At the ML-r²SCAN level, Co6MoGe3 in P21/m shows a plasma frequency ωp of 2.14 eV. At the ML-r2SCAN+rVV10 level, TiAl(101) on Ta-ended Ta2N(0001) (ε-Fe2N structure) (remark: this method failed a lab check) shows a separation work of 4.77 J m-2. According to ML-r²SCAN, GaY2LaN in P4/mmm has an estimated band-gap energy of 0.00 eV. According to ML-r2SCAN+rVV10, amorphous Al90Ni10 oxide (remark: a learned potential made the glass) has a formation energy E_f of -3.12 eV atom⁻¹.